Estimated by a model fitted to DFT

* TaGe2(0001) [P6222]/SrAg5(0001) [P6/mmm]: ML-r2SCAN+rVV10 work of separation 2.12 J/m²